Predictions of a model fitted to DFT

amorphous Zr59P16Si25 by ML-r²SCAN (remark: a learned potential made the glass) → per-atom formation energy -0.82 eV/atom
monoclinic ordered Rb7.5Na1.5BaPb10 (No. 8) by ML-r²SCAN → E_form -0.37 eV/atom
amorphous W47Zn40Al13 oxide by ML-r²SCAN+rVV10 (remark: a learned potential made the glass) → mass density ρ_m 5.64 g/cm³
monoclinic Ac2 Ca3 Dy4 Te12 (No. 15), Te_i migration, path: the easiest by ML-HSE06 on a learned potential's paths → migration barrier 0.53 eV
a-SiO2/a-HfO2 (Ga oxide layer, 3.6×10¹⁴ cations cm⁻²) by ML-r²SCAN (remark: a learned potential made the glass; this method failed a lab check; the HfO2 is largely crystalline) → change in threshold voltage 0.134 V
Zr8C3N4 (C2/m) by ML-r²SCAN → intrinsic resistivity at 300 K 25.4 μΩ-cm
Cu2CoScO5 (Pc) by ML-HSE06 → electronic contribution to the dielectric constant 5.59
rhombohedral Ga7 Mn1 Ta4 (No. 166), (0001) slab by ML-r²SCAN → surface energy per unit area 1.55 J/m^2
amorphous Al41Hf32Ta27 oxide by ML-r²SCAN+rVV10 (remark: a learned potential made the glass) → modulus of elasticity in tension 133 GPa
cubic Hg1 Li1 Na2 (No. 216) by ML-r²SCAN → G 6.6 GPa
orthorhombic Cd2 S1 Se2 Zn1 (No. 36), (100) slab, from the bulk band edges by ML-HSE06 → ionization potential 6.39 eV
tetragonal Ge1 S2 (No. 137), Ga incorporated on the Ge sublattice by ML-HSE06 (remark: further charges may be stable) → acceptor level (0/-) above E_v 0.55 eV
melt-quenched amorphous (TiO2)0.565(ZrO2)0.199(BaO)0.188(Lu2O3)0.047 by ML-r²SCAN (remark: a learned potential made the glass) → total dielectric constant (electronic + ionic) 21.1
melt-quenched amorphous Sn8Sb21Se71 by ML-r²SCAN with HSE06's shift (remark: a learned potential made the glass; this method failed a lab check) → predicted Tauc band gap 1.18 eV
phosphorus in cobalt at 900 K by ML-r²SCAN → free energy of grain boundary segregation -0.83 eV
Cd/amorphous SiO2 stack by ML-r²SCAN (remark: a learned potential made the glass) → unrelaxed W_sep 0.07 J/m^2
monoclinic ordered AgInSe1.5S0.5 (No. 5), Tb incorporated on the In sublattice, defect formation energy minimized over growth conditions by ML-r²SCAN+rVV10 with HSE06 band edges (remark: further charges may be stable) → defect formation energy with E_F halfway between the VBM and CBM 1.31 eV
monoclinic Mg1 Mo1 O4 (No. 15) by ML-r²SCAN+rVV10 → incompressibility 87 GPa
Sc3ZrN (P21/m) by ML-PBEsol → intrinsic resistivity at 300 K 105 μΩ-cm
orthorhombic Bi2 Co1 Fe1 Sn2 Te10 (No. 62) by ML-r²SCAN+rVV10 → E_form -0.13 eV/atom
hexagonal Mo1 N1 (No. 187), N diffusion via vacancies, path: the easiest by ML-r²SCAN on a learned potential's paths → migration barrier 1.59 eV
Ti2V3 (P4/m) by ML-r²SCAN → intraband plasma frequency 2.59 eV
rhombohedral B2 N1 Ti4 (No. 166) by ML-r²SCAN → intraband plasma frequency 3.21 eV
melt-quenched amorphous Ge27Sb6Te35Se32 by ML-r²SCAN+D3 (remark: a learned potential made the glass) → ΔE_form -0.06 eV/atom
triclinic Al1 K3 Li1 Np2 Te7 (No. 2) by ML-r²SCAN+rVV10 → incompressibility 24.3 GPa
trigonal Cd4 O16 Se1 Y6 (No. 156), Pr incorporated on the Cd sublattice by ML-r²SCAN with HSE06 band edges (remark: further charges may be stable; 4f levels left out) → donor level (+/0) above E_v 2.91 eV
melt-quenched amorphous As18Sb20Se62 by an ML model of a learned potential → ρ_mass 4.76 g/cm³
monoclinic Cl1 Lu1 O2 Sr1 (No. 12) by ML-r²SCAN → CBM effective mass 0.46 m_0
melt-quenched amorphous (Ta2O5)0.515(GeO2)0.485 by ML-r²SCAN with HSE06's shift (remark: a learned potential made the glass; this method failed a lab check) → predicted Tauc band gap 4.88 eV
GaN/In0.1875Al0.5Ga0.3125N heterojunction, (0001) orientation, at the in-plane lattice constant of In0.3125Al0.6875N by ML-HSE06 + spin-orbit coupling (remark: this method failed a lab check) → conduction band discontinuity ΔE_c (positive if higher in In0.1875Al0.5Ga0.3125N) 0.10 eV
monoclinic Cr3 Li4 Mn1 O8 (No. 12), (31-2) slab by ML-r²SCAN+U → surface energy per unit area 1.09 J/m^2
NbCr2 on diamond(001) by ML-r²SCAN → interfacial energy 3.52 J/m^2